- rhombohedral CrV6Sb3O24 (R3, No. 146): ML-r²SCAN+U hole eff. mass (ab plane) 26.6 m₀
- trigonal SrCa(SO4)2 (P-3m1, No. 164): ML-r2SCAN hole eff. mass (ab plane) 2.55 m₀
- tetragonal CdSiN2 (I-42d, No. 122): ML-r2SCAN hole eff. mass (ab plane) 1.24 m₀
- Ba4CaSi5O15 (P4/mmm): ML-r2SCAN hole eff. mass (ab plane) 5.9 m₀
- Na2PtI6 (R3): ML-r²SCAN+rVV10 hole eff. mass (ab plane) 3.02 m₀
- rhombohedral CsCdBr3 (R-3m, No. 166): ML-r²SCAN+U+rVV10 hole eff. mass (ab plane) 1.70 m₀
- tetragonal CaGeCl4 (I41/amd, No. 141): ML-r²SCAN+U+rVV10 hole eff. mass (ab plane) 1.55 m₀
- Na2PdH4 (P4/mmm): ML-r2SCAN hole eff. mass (ab plane) 2.86 m₀
- rhombohedral Ni5P6TeO24 (R3, No. 146): ML-r²SCAN+U hole eff. mass (ab plane) 15.9 m₀
- rhombohedral Rb2Cd(SeO3)2 (R-3m, No. 166): ML-r2SCAN hole eff. mass (ab plane) 8.5 m₀
- Sr3O4 (P42/mbc): ML-r2SCAN hole eff. mass (ab plane) 3.4 m₀
- tetragonal LaMg2H7 (P41212, No. 92): ML-r2SCAN hole eff. mass (ab plane) 1.47 m₀
- tetragonal RbInNpCl6 (P42nm, No. 102): ML-r²SCAN+U+rVV10 hole eff. mass (ab plane) 2.46 m₀
- tetragonal Mg4GeS5 (I4/m, No. 87): ML-r2SCAN hole eff. mass (ab plane) 0.88 m₀
- trigonal LaPtVO6 (P312, No. 149): ML-r2SCAN hole eff. mass (ab plane) 2.63 m₀
- rhombohedral Rb3Fe2TcNiBr15 (R3, No. 146): ML-r²SCAN+U+rVV10 hole eff. mass (ab plane) 3.8 m₀